Output of a DFT surrogate for materials that may not exist

ML-r2SCAN predicts that a neutral O vacancy in Am2O2S [P-3m1] (O-rich) has an energy of formation of 5.49 eV.